Machine-learning estimates, not calculations

formula, system, method, binding energy (positive if they attract) (Mo_Hf(+2) + Cu_i(+1) → Mo_Hf–Cu_i(+3)) [eV]
polar orthorhombic HfO2, Mo_Hf-Cu_i pair, surrogate HSE06, 0.13